Within ML-DFT-r2SCAN, Ba2CdZnO4 (I-42m) is found to have an electronic contribution to the dielectric constant of 4.37.

Within ML-DFT-r2SCAN, Sc2B3O (R-3m) is found to have a heat of formation of -1.59 eV per atom.

Within ML-r²SCAN+rVV10, shcherbinaite-type V2O5(001) with an Al(111) overlayer (remark: this method failed a lab check) is found to have a separation work of 2.01 J/m^2.

Within ML-r²SCAN+rVV10, cubic CoSi(110) deposited on rhombohedral PtTe(0001) (remark: this method failed a lab check) is found to have an ideal work of separation (W_sep) of 1.07 J/m^2.